# Output of a DFT surrogate (not simulated directly)

compound, space group, case, method, remark, result
ordered Mg₀.₁₂₅Cd₀.₈₇₅Te, F-43m, point defect Al_Mg, ML-hybrid DFT (HSE06), further charges may be stable, (+1/0) thermodynamic transition level above the valence band edge 1.77 eV
Y₆OC (10-14) surface, R32, -, ML-DFT (r2SCAN), -, surface energy σ 1.06 J/m²
KGeNpO5, C2/c, -, ML-hybrid DFT (HSE06), -, electronic dielectric constant 3.39
"Fm-3m KBr(100) on R-3m NaYS2(10-14), fit 2", -, -, ML-r2SCAN+rVV10 with HSE06 band edges, -, ΔE_v (film relative to the substrate) -1.40 eV